Surrogate-model predictions

When the 1NN complex of P at a site normally held by Ga with Si occupying one Ga site in hexagonal GaN is calculated with ML-HSE06, the charge-conserving binding energy for P_Ga(0) + Si_Ga(+1) → P_Ga–Si_Ga(+1) is 0.33 eV.
We ran ML-predicted HSE06 on the Ti_Hf-Cu_i complex in baddeleyite-type HfO2 and found that its fixed-charge binding energy (q = +2) is 0.39 eV.
We ran surrogate HSE06 on S on O's site next to Sn on In's site in bixbyite In2O3 (space group Ia-3) and found that its binding energy (positive if they attract) (between neutral defects) is -0.02 eV.
We ran estimated HSE06 on one Cl atom in place of a host C atom paired with Sn at a site normally held by C at nearest-neighbour distance in cubic diamond (C) and found that its defect-pair binding energy for Cl_C(0) + Sn_C(0) → Cl_C–Sn_C(0) is 1.47 eV.
We ran ML-HSE06 on the nearest-neighbour pair of a single B atom replacing Zr and Mn at an interstitial site in HfZrO4 (space group Pc) (an ordered alloy) and found that its binding energy (positive if they attract) (B_Zr(-1) + Mn_i(+1) → B_Zr–Mn_i(0)) is 1.91 eV.
We ran ML-estimated HSE06 on a nearest-neighbor pair of Zr substituting for Al and As at a N site in wurtzite AlN and found that its complex binding energy for total charge +3 is -0.68 eV.
We ran ML-predicted HSE06 on P at a site normally held by Ga as a nearest neighbour of the O_i defect in β-Ga2O3 and found that its equilibrium binding energy at mid-gap is 0.29 eV.
We ran surrogate HSE06 on a complex of Li at an Al site and a V_O vacancy in θ-Al2O3 and found that its E_B (neutral) is 7.16 eV.
We ran surrogate HSE06 on a vacancy on the Be sublattice with a single C interstitial as its nearest neighbour in wurtzite BeO (space group P63mc) and found that its binding energy (positive if they attract) (Fermi level at the valence band's top) is 2.02 eV.
When a single B atom replacing Al directly beside a single Cu interstitial in rhombohedral perovskite LaAlO3 is calculated with estimated HSE06, the fixed-charge binding energy (q = +1) is 0.85 eV.
We ran ML-HSE06 on Al on Ti's site next to As on Ti's site in tetragonal SrTiO3 (space group I4/mcm) and found that its pair binding energy (Al_Ti(+1) + As_Ti(+1) → Al_Ti–As_Ti(+2)) is 0.1 eV.
We ran ML-HSE06 on the P_Sn-F_i complex in α-SnO (space group P4/nmm) and found that its binding energy (positive if they attract) (P_Sn(+1) + F_i(0) → P_Sn–F_i(+1)) is 0.53 eV.